Values estimated by a neural network for possibly hypothetical materials (not calculations):

[ML-r2SCAN+rVV10 shifted to the HSE06 gap] hafnium dichloride in R3m, #160: onset of direct absorption at 1 per μm = 2.1 eV
[ML-r2SCAN shifted to the HSE06 gap with spin–orbit coupling] O₃Pb₂Tl₂ in P1̄, #2: onset of direct absorption at 1 per μm = 2.1 eV
[ML-r2SCAN+rVV10 shifted to the HSE06 gap] ZrGaCuSe5S in P21: onset of direct absorption at 1 per μm = 1.5 eV
[ML-r2SCAN+rVV10 shifted to the HSE06 gap] AgAuSe₃Si in Cc, #9: onset of direct absorption at 1 per μm = 2.3 eV
[ML-r2SCAN+rVV10 shifted to the HSE06 gap] Cl₆Cu₂PuTl in R3, #146: onset of direct absorption at 1 per μm = 2.9 eV
[ML-r2SCAN shifted to the HSE06 gap] KCO3 in C2/c: onset of direct absorption at 1 per μm = 6.7 eV
[ML-r2SCAN+rVV10 shifted to the HSE06 gap] Cd4SeS3 in Pmn21: onset of direct absorption at 1 per μm = 2.1 eV
[ML-r2SCAN+U shifted to the HSE06 gap] LaLi₃O₄ in Pmmn, #59: onset of direct absorption at 1 per μm = 4.9 eV
[ML-r2SCAN shifted to the HSE06 gap] AuCaO₂ in C2/m, #12: onset of direct absorption at 1 per μm = 2.6 eV
[ML-r2SCAN+rVV10 shifted to the HSE06 gap] Ag₃As₃Ba₂Sr in P1̄, #2: onset of direct absorption at 1 per μm = 0.8 eV
[ML-r2SCAN+rVV10 shifted to the HSE06 gap] C6H20BRhO in P-1: onset of direct absorption at 1 per μm = 4.7 eV
[ML-r2SCAN+U shifted to the HSE06 gap] KCu2Fe2O4 in P21/c: onset of direct absorption at 1 per μm = 2.4 eV
[ML-r2SCAN+U shifted to the HSE06 gap] Fe2CaV3(PO4)6 in P1: onset of direct absorption at 1 per μm = 1.7 eV
[ML-r2SCAN shifted to the HSE06 gap] Al₆As in R3̄m, #166: onset of direct absorption at 1 per μm = 1.1 eV
[ML-r2SCAN+U shifted to the HSE06 gap] Mg14ZrAlMo2P2O27 in P-1: onset of direct absorption at 1 per μm = 2.2 eV
[ML-r2SCAN shifted to the HSE06 gap] AsKO₈P₂ in P4̄, #81: onset of direct absorption at 1 per μm = 6.0 eV
[ML-r2SCAN+rVV10 shifted to the HSE06 gap] ClF₂HgTl in P2₁/m, #11: onset of direct absorption at 1 per μm = 3.5 eV
[ML-r2SCAN+U+rVV10 shifted to the HSE06 gap] Cl₁₀K₂MgMnSn₂ in Fd3̄, #203: onset of direct absorption at 1 per μm = 4.2 eV
[ML-r2SCAN+rVV10 shifted to the HSE06 gap] AgCe₂K₃Se₆ in R3̄m, #166: onset of direct absorption at 1 per μm = 1.6 eV
[ML-r2SCAN+rVV10 shifted to the HSE06 gap] Ba2InGaS5 in Cmc21: onset of direct absorption at 1 per μm = 2.9 eV
[ML-r2SCAN+U shifted to the HSE06 gap] Al₂FeLa₃O₉ in P2₁, #4: onset of direct absorption at 1 per μm = 4.1 eV
[ML-r2SCAN+rVV10 shifted to the HSE06 gap] C₁₄H₈CuI₄N₄O₄ in P1̄, #2: onset of direct absorption at 1 per μm = 3.0 eV
[ML-r2SCAN+rVV10 shifted to the HSE06 gap] InMgS₄Sc in P4₁22, #91: onset of direct absorption at 1 per μm = 2.5 eV
[ML-r2SCAN+rVV10 shifted to the HSE06 gap] AgAsSb₂Se₂ in Pbcn, #60: onset of direct absorption at 1 per μm = 1.1 eV